Rough figures, taken from calculations and perturbed at random

Q: What does approximate HSE06 give for the vacancy–H complex (V_Zr–Hᵢ) in baddeleyite (ZrO₂) (remark: the host may rearrange around v_Zr–H_i(0); the host may rearrange around v_Zr(0); v_Zr can rearrange into a lower defect)?
A: The binding energy (positive if they attract) (between neutral defects) is 4.81 eV.

Task: estimate the approximate HSE06 result for Al on C's site next to Mg on C's site in C in Fd-3m.
Answer: binding energy (positive if they attract) (Al_C(-1) + Mg_C(+1) → Al_C–Mg_C(0)) 4.34 eV

Q: What does approximate HSE06 give for the N–vacancy complex (N_O–V_O) in hexagonal La₂O₃ in P3̄m1 (remark: the host may rearrange around N_O(+2); a level of N_O–v_O may be missing)?
A: The binding energy (positive if they attract) (N_O(+2) + v_O(+2) → N_O–v_O(+4)) is -0.38 eV.

Task: estimate the approximate HSE06 result for B on Si's site next to Si on Hf's site in HfSiO4 in I41/amd (remark: the host may rearrange around B_Si–Si_Hf(+2)).
Answer: binding energy (positive if they attract) (B_Si(+1) + Si_Hf(+1) → B_Si–Si_Hf(+2)) 1.26 eV

Task: estimate the approximate HSE06 result for the As–Ge complex (As_Si–Ge_Si) in diamond cubic Si in Fd3̄m.
Answer: binding energy (positive if they attract) (As_Si(+1) + Ge_Si(0) → As_Si–Ge_Si(+1)) 0.22 eV

Task: estimate the approximate HSE06 result for Al on Hf's site next to Al on Hf's site in HfO2 in Pca21 (remark: the host may rearrange around Al_Hf–Al_Hf(0)).
Answer: binding energy (positive if they attract) (Al_Hf(0) + Al_Hf(0) → Al_Hf–Al_Hf(0)) 1.19 eV

Task: estimate the approximate HSE06 result for the Al–Ge complex (Al_Ga–Ge_Ga) in β-Ga₂O₃.
Answer: binding energy (positive if they attract) (Fermi level at mid-gap) -0.05 eV

Task: estimate the approximate HSE06 result for O on As's site next to a vacancy of Al in zinc-blende AlAs in F-43m (remark: v_Al can rearrange into a lower defect).
Answer: binding energy (positive if they attract) (O_As(+1) + v_Al(-1) → O_As–v_Al(0)) 1.44 eV